# Values estimated by a neural network for known or invented materials (not simulated directly)

film of Ir(100) (Fm$\bar{3}$m) on SrMg$_{2}$Sb$_{2}$(10$\bar{1}$1) (P$\bar{3}$m1), lattice match 4 / ML-r2SCAN+rVV10 with HSE06 band edges (remark: this method failed a lab check) / electron injection barrier 0.40 eV
film of Al(111) (Fm$\bar{3}$m) on AlF$_{3}$(0001) (R$\bar{3}$c), lattice match 3 / ML-r2SCAN+rVV10 with HSE06 band edges (remark: this method failed a lab check) / electron injection barrier 2.89 eV
film of NdPt$_{2}$(111) (Fd$\bar{3}$m) on SrS(100) (Fm$\bar{3}$m), lattice match 2 / ML-r2SCAN+rVV10 with HSE06 band edges (remark: this method failed a lab check; 4f levels left out) / electron injection barrier 0.57 eV
Fd-3m LaPt2(100) on Ia-3 La2O3(110) / ML-r2SCAN+rVV10 with HSE06 band edges (remark: this method failed a lab check) / electron injection barrier 1.14 eV
film of Nb$_{3}$Te(110) (Pm$\bar{3}$n) on HgCdTe$_{2}$(100) (P$\bar{4}$m2) [zincblende (110)] / ML-r2SCAN+rVV10 with HSE06 band edges (remark: this method failed a lab check) / electron injection barrier -0.33 eV
film of Ir(110) (Fm$\bar{3}$m) on Y$_{3}$Al$_{5}$O$_{12}$(110) (Ia$\bar{3}$d) / ML-r2SCAN+rVV10 with HSE06 band edges (remark: this method failed a lab check) / electron injection barrier 2.73 eV
film of TaO$_{2}$(100) (P4$_{2}$/mnm) on AgCuS(010) (Cmcm) / ML-r2SCAN+rVV10 with HSE06 band edges (remark: this method failed a lab check) / electron injection barrier 0.34 eV
Pm-3n Nb3Pt(100) on P41212 TeO2(101) / ML-r2SCAN+rVV10 with HSE06 band edges (remark: this method failed a lab check) / electron injection barrier 1.38 eV
film of Al(110) (Fm$\bar{3}$m) on Y$_{2}$SiO$_{5}$(20$\bar{1}$) (C2/c) / ML-r2SCAN+rVV10 with HSE06 band edges (remark: this method failed a lab check) / electron injection barrier 1.68 eV
film of CuAl$_{2}$(101) (I4/mcm) on ZrO$_{2}$(100) (Pca2$_{1}$) / ML-r2SCAN+rVV10 with HSE06 band edges (remark: this method failed a lab check) / electron injection barrier 0.92 eV
film of Cr$_{2}$AlC(0001) (P6$_{3}$/mmc) on GaP(110) (F$\bar{4}$3m) / ML-r2SCAN+rVV10 with HSE06 band edges (remark: this method failed a lab check) / electron injection barrier 1.00 eV
film of LuIr$_{2}$(111) (Fd$\bar{3}$m) on CaMg$_{2}$As$_{2}$(10$\bar{1}$1) (P$\bar{3}$m1) / ML-r2SCAN+rVV10 with HSE06 band edges (remark: this method failed a lab check) / electron injection barrier 0.67 eV
P6/mmm SrAg5(10-10) on Pnma SnS(100) / ML-r2SCAN+rVV10 with HSE06 band edges (remark: this method failed a lab check) / electron injection barrier 0.19 eV
P6/mmm MgB2(10-10) on F-43m AlP(110) / ML-r2SCAN+rVV10 with HSE06 band edges (remark: this method failed a lab check) / electron injection barrier 0.63 eV
film of Co(0001) (P6$_{3}$/mmc) on La$_{2}$O$_{2}$Te(103) (I4/mmm) / ML-r2SCAN+rVV10 with HSE06 band edges (remark: this method failed a lab check) / electron injection barrier 1.26 eV
film of NbN(10$\bar{1}$0) (P$\bar{6}$m2) on CuAlO$_{2}$(10$\bar{1}$0) (P6$_{3}$/mmc) / ML-r2SCAN+rVV10 with HSE06 band edges (remark: this method failed a lab check) / electron injection barrier 2.34 eV
film of HfIr$_{3}$(110) (Pm$\bar{3}$m) on RbHoO$_{2}$(10$\bar{1}$4) (R$\bar{3}$m) / ML-r2SCAN+rVV10 with HSE06 band edges (remark: this method failed a lab check; 4f levels left out) / electron injection barrier 1.72 eV
film of SrSn$_{2}$As$_{2}$(0001) (R$\bar{3}$m) on AlGaN$_{2}$(100) (Pmc2$_{1}$) [wurtzite (11-20)] / ML-r2SCAN+rVV10 with HSE06 band edges (remark: this method failed a lab check) / electron injection barrier 1.95 eV
film of CoSn$_{2}$(100) (I4/mcm) on CdAs$_{2}$(100) (I4$_{1}$22), lattice match 2 / ML-r2SCAN+rVV10 with HSE06 band edges (remark: this method failed a lab check) / electron injection barrier 0.24 eV
film of NiSb(10$\bar{1}$0) (P6$_{3}$/mmc) on Cu$_{2}$CdSnTe$_{4}$(001) (I$\bar{4}$2m) / ML-r2SCAN+rVV10 with HSE06 band edges (remark: this method failed a lab check) / electron injection barrier 0.23 eV
P-62m Pd2Si(10-10) on I-42d SiO2(100) / ML-r2SCAN+rVV10 with HSE06 band edges (remark: this method failed a lab check) / electron injection barrier 3.51 eV
C2/m TaTe2(20-1) on C2/m AlWO4(20-1) / ML-r2SCAN+rVV10 with HSE06 band edges (remark: this method failed a lab check) / electron injection barrier 0.31 eV
film of Al(110) (Fm$\bar{3}$m) on La$_{2}$SiO$_{5}$(010) (P2$_{1}$/c), lattice match 2 / ML-r2SCAN+rVV10 with HSE06 band edges (remark: this method failed a lab check) / electron injection barrier 1.76 eV
film of Sn(100) (I4$_{1}$/amd) on CdGeAs$_{2}$(110) (I$\bar{4}$2d) / ML-r2SCAN+rVV10 with HSE06 band edges (remark: this method failed a lab check) / electron injection barrier 0.08 eV
film of Mo(100) (Im$\bar{3}$m) on CoSb$_{3}$(110) (Im$\bar{3}$) / ML-r2SCAN+rVV10 with HSE06 band edges (remark: this method failed a lab check) / electron injection barrier 0.68 eV
film of Cu(110) (Fm$\bar{3}$m) on ZnSiO$_{3}$(010) (C2/c) / ML-r2SCAN+rVV10 with HSE06 band edges (remark: this method failed a lab check) / electron injection barrier 1.82 eV
film of Pd$_{2}$Si(10$\bar{1}$0) (P$\bar{6}$2m) on BaCu$_{4}$S$_{3}$(010) (Cmcm) / ML-r2SCAN+rVV10 with HSE06 band edges (remark: this method failed a lab check) / electron injection barrier 0.15 eV
film of Pd$_{3}$Te$_{2}$(021) (Cmcm) on CaO$_{2}$H$_{2}$(0001) (P$\bar{3}$m1) / ML-r2SCAN+rVV10 with HSE06 band edges (remark: this method failed a lab check) / electron injection barrier 4.12 eV
film of Zn(0001) (P6$_{3}$/mmc) on PbSe(100) (Fm$\bar{3}$m) / ML-r2SCAN+rVV10 with HSE06 band edges (remark: this method failed a lab check) / electron injection barrier -0.28 eV
film of NbRu(111) (P4/mmm) on YInO$_{3}$(10$\bar{1}$0) (P6$_{3}$cm) / ML-r2SCAN+rVV10 with HSE06 band edges (remark: this method failed a lab check) / electron injection barrier 0.16 eV
film of IrGe$_{4}$(0001) (P3$_{1}$21) on BeP$_{2}$(110) (C2/c) / ML-r2SCAN+rVV10 with HSE06 band edges (remark: this method failed a lab check) / electron injection barrier 0.84 eV
film of YB$_{12}$(111) (Fm$\bar{3}$m) on ScCl$_{3}$(0001) (R$\bar{3}$) / ML-r2SCAN+rVV10 with HSE06 band edges (remark: this method failed a lab check) / electron injection barrier 1.67 eV